# Surrogate-model predictions

When YIn2Sn (P4/mmm) is calculated with ML-DFT-r2SCAN, the DOS at E_F with SOC is 0.438 per eV per atom.
When monoclinic Ca₃FeMg₇Rh₃ (C2/m, No. 12) is calculated with ML-DFT-r2SCAN, the second-order elastic constant C44 is 30.7 GPa.
When ZrNi2C2 (Cmcm) is calculated with ML-DFT-r2SCAN, the magnetic moment per atom is 0.000 μB per atom.
When monoclinic AuBr₉Rb₅Tl (C2/m, No. 12) is calculated with ML-r²SCAN+rVV10 shifted to the HSE06 gap, the estimated absorption onset relative to the band gap is 0.075 eV.
We ran ML-DFT-r2SCAN on rhombohedral C₂MnTi₃ (R3̄m, No. 166) and found that its unscreened Drude plasma frequency ħω_p is 2.75 eV.
When monoclinic ordered Cs₀.₅Li₁.₅TlCl₃ (C2/m, No. 12) is calculated with ML-r²SCAN+rVV10, the volume per atom is 26.3 A^3/atom.
We ran ML-r²SCAN shifted to the HSE06 gap on monoclinic H₃KMg₂O₁₀S₂ (C2/m, No. 12) and found that its static refractive index n(0) is 1.557.
When rhombohedral BeBr₈Mg₃ (R3̄m, No. 166) is calculated with ML-r²SCAN+U+rVV10 shifted to the HSE06 gap, the real part of the refractive index at 589 nm with the electric field perpendicular to c is 1.87.
We ran ML-r²SCAN + spin-orbit coupling on tetragonal Br₅ClRb₂Th (I4mm, No. 107) and found that its VB spin splitting is 1.78 meV.
When triclinic C₁₄N₄Sr₁₄ (P1̄, No. 2) is calculated with ML-r²SCAN + spin-orbit coupling, the CB spin splitting is 0.0 meV.
When CsNa6NbO6 (R-3m) is calculated with ML-r²SCAN shifted to the HSE06 gap, the static refractive index n(0) is 1.79.
We ran ML-r²SCAN+rVV10 shifted to the HSE06 gap on tetragonal Al₂CaSe₄ (P4̄2₁m, No. 113) and found that its linear absorption coefficient (direct transitions, 589 nm) is 0.0 per μm.